These calculated values have been blurred a little, so none is exact

c-BN, substitutional magnesium on the boron site paired with substitutional magnesium on the boron site / approximate hybrid DFT (HSE06) / (0/1−) acceptor level above the valence band: 0.66 eV
beta-Ga2O3 (space group C2/m, #12), substitutional zinc on the gallium site paired with substitutional nitrogen on the oxygen site / approximate hybrid DFT (HSE06) (remark: N_O–Zn_Ga(+1) is lower with its parts further apart; N_O–Zn_Ga(+1) has rearranged away from the named sites; the host may rearrange around N_O–Zn_Ga(+1)) / association energy for N_O^{2+} + Zn_Ga^{1-} -> (N_O–Zn_Ga)^{1+} (> 0 is attractive): 0.65 eV
ferroelectric orthorhombic HfO2, substitutional nitrogen on the oxygen site paired with substitutional carbon on the oxygen site / approximate hybrid DFT (HSE06) (remark: C_O–N_O(+5) may not be converged) / (5+/3+) transition level above the valence band: 2.33 eV
monoclinic O2Zr, oxygen monovacancy paired with substitutional hafnium on the zirconium site / approximate hybrid DFT (HSE06) / association energy for Fermi level at the host's own trapped hole's level (> 0 is attractive): -0.11 eV
wurtzite GaN (space group P63mc, #186), interstitial lithium paired with substitutional beryllium on the gallium site / approximate hybrid DFT (HSE06) / association energy for Be_Ga^{1-} + Li_i^{1+} -> (Be_Ga–Li_i)^{0} (> 0 is attractive): 0.92 eV
cubic SZn, sulfur monovacancy / approximate hybrid DFT (HSE06) / (1−/2−) double acceptor level above the valence band: 3.93 eV
GaInO4Zn (space group P2/m, #10), interstitial fluorine paired with substitutional aluminum on the zinc site, ordered alloy / approximate hybrid DFT (HSE06) (remark: the host may rearrange around Al_Zn–F_i(+1); F_i can rearrange into a lower defect) / association energy for Al_Zn^{1+} + F_i^{0} -> (Al_Zn–F_i)^{1+} (> 0 is attractive): 0.51 eV
cubic O3Sc2, substitutional nitrogen on the oxygen site paired with substitutional nitrogen on the oxygen site / approximate hybrid DFT (HSE06) (remark: the host may rearrange around N_O–N_O(+4)) / association energy for N_O^{2+} + N_O^{2+} -> (N_O–N_O)^{4+} (> 0 is attractive): 2.71 eV
quartz (O2Si) (space group P3221, #154), substitutional gallium on the silicon site paired with substitutional carbon on the oxygen site / approximate hybrid DFT (HSE06) (remark: C_O–Ga_Si(+1) has rearranged away from the named sites; C_O–Ga_Si can rearrange into a lower defect) / association energy for C_O^{2+} + Ga_Si^{1-} -> (C_O–Ga_Si)^{1+} (> 0 is attractive): 4.34 eV
ordered zincblende In0.5Ga0.5As (space group P-4m2, #115), antimony hopping between interstitial positions, q = +1 / approximate hybrid DFT (HSE06) (remark: The search reached its limit of time before it had tried every likely hop, so a lower path is likelier than usual) / migration barrier along [1 0 0]: 1.14 eV
2H-S2W, sulfur monovacancy paired with substitutional rhenium on the tungsten site / approximate hybrid DFT (HSE06) (remark: the donor level of Re_W is probably too deep) / association energy for Re_W^{0} + V_S^{1-} -> (Re_W–V_S)^{1-} (> 0 is attractive): 1.33 eV
alpha-Al2O3, substitutional germanium on the aluminum site paired with substitutional carbon on the oxygen site / approximate hybrid DFT (HSE06) (remark: C_O–Ge_Al(+3) has rearranged away from the named sites) / association energy for C_O^{2+} + Ge_Al^{1+} -> (C_O–Ge_Al)^{3+} (> 0 is attractive): 0.21 eV
wurtzite AlN (space group P63mc), Mg on Al's site next to Sc on Al's site / approximate hybrid DFT (HSE06) / association energy for neutral defects (> 0 is attractive): 0.24 eV
ZnTe (space group F-43m), Si migration by the interstitial mechanism, zinc-blende, charge 0 / approximate hybrid DFT (HSE06) / migration barrier for 3D diffusion: 0.46 eV
bixbyite In2O3, interstitial hydrogen paired with substitutional tin on the indium site / approximate hybrid DFT (HSE06) / association energy for n-type limit, EF = Ec (> 0 is attractive): -0.6 eV
Si2N2O (space group Cmc21), Al on Si's site next to C on N's site / approximate hybrid DFT (HSE06) / association energy for neutral defects (> 0 is attractive): 0.29 eV
4H-CSi, interstitial oxygen paired with substitutional aluminum on the silicon site / approximate hybrid DFT (HSE06) / association energy for Al_Si^{1-} + O_i^{2-} -> (Al_Si–O_i)^{3-} (> 0 is attractive): -0.87 eV
HfZrO4 (space group Pc), F on O's site next to Si on Hf's site, an ordered alloy / approximate hybrid DFT (HSE06) (remark: some electrons of Si_Hf(-2) may be the host's own) / association energy for F_O^{1+} + Si_Hf^{2-} -> (F_O–Si_Hf)^{1-} (> 0 is attractive): 0.71 eV
c-Si, substitutional indium atom paired with a substitutional germanium atom / approximate hybrid DFT (HSE06) (remark: Ge_Si–In_Si(0) may not be converged) / association energy for Ge_Si^{0} + In_Si^{0} -> (Ge_Si–In_Si)^{0} (> 0 is attractive): 0.44 eV
rhombohedral perovskite AlLaO3, oxygen monovacancy paired with substitutional nitrogen on the oxygen site / approximate hybrid DFT (HSE06) / (0/1−) acceptor level above the valence band: 4.23 eV
rutile GeO2 (space group P42/mnm), vacancy of Ge next to a vacancy of O / approximate hybrid DFT (HSE06) (remark: v_Ge–v_O(+2) can rearrange into a lower defect; the host may rearrange around v_Ge–v_O(+2); a lower state of v_Ge–v_O(+2) may be missing; v_Ge–v_O can rearrange into a lower defect; v_Ge(0) can rearrange into a lower defect; the host may rearrange around v_Ge(0); v_Ge can rearrange into a lower defect) / association energy for V_Ge^{0} + V_O^{2+} -> (V_Ge–V_O)^{2+} (> 0 is attractive): 1.91 eV
wurtzite OZn (space group P63mc, #186), lanthanum hopping between interstitial positions, q = +3 / approximate hybrid DFT (HSE06) (remark: In r2SCAN a form with the displaced host atom further from the guest, or the host further rearranged, lies up to 0.5 eV below the lowest compact form) / migration barrier for 3D diffusion: 1.44 eV
cubic O3Y2 (space group Ia-3, #206), substitutional fluorine on the oxygen site paired with substitutional fluorine on the oxygen site / approximate hybrid DFT (HSE06) / (2+/0) transition level above the valence band: 4.52 eV
cubic SeZn, selenium divacancy / approximate hybrid DFT (HSE06) / (4+/2+) transition level above the valence band: 0.54 eV